Ca3MgO4 (space group C2/c)
functional: ML-r2SCAN
B/G ratio: 1.45

Hf₃S (space group I4̄)
functional: ML-r2SCAN
B/G ratio: 2.13

ZnSrBaSbAs (space group Pc)
functional: ML-r²SCAN+rVV10
B/G ratio: 1.77

GaMn₃B (space group P6₃/mmc)
functional: ML-r2SCAN
B/G ratio: 1.35